Estimates, from a fitted model

# ML-estimated volume per atom [Å³/atom]; ML-estimated bulk modulus K [GPa]
K2CsPdF5: 18.75, 31.0
TeCo1.2Ni1.8: 14.13, 104
Ca3C2: 21.9, 54
FePTi: 12.44, 182
AgBiAsS3: 22.8, 37.8
Na3GdP2S7: 23.0, 30.5
rubidium calcium chloride: 30.3, 23.7
Li3Tl2P3O12: 11.86, 67
LiB4: 8.46, 132
Ba2Nd2Cu2Ti2S11: 21.8, 65
Ce2Al9CoSn2: 19.58, 84
CoMoH8Ta2N2O4: 8.67, 91
Cu4BiPb3O12: 12.02, 129
CoH4I2O2: 16.33, 18.1
Eu0.08Ce0.92MnCo5O10: 10.39, 173
CoBP2HCaO9: 10.43, 88
Ba0.4Ca0.6F2: 15.71, 67
HgSI: 30.8, 18.5
OH4SnCl3: 17.82, 9.3
FeP1.4As0.6TeO7: 13.29, 62
Ba1.94Sr0.06Mn3Se6O18: 15.16, 43.4
Ni5Cr: 11.11, 196
KCu3Sb3O8F6: 13.18, 66
DyPH5CO7: 10.53, 41.5
Ti0.75Cr0.25B2: 8.37, 243
Bi7RhBr12: 32.7, 19.8
Mn3BPO7: 11.15, 113
MoH2C2ClAu3: 15.19, 47.1
PbRh2: 16.47, 161
Nb2O4Pd3: 12.44, 188
Li2Ni2S3O12: 10.80, 64
K4Hf3Te14: 33.9, 24.9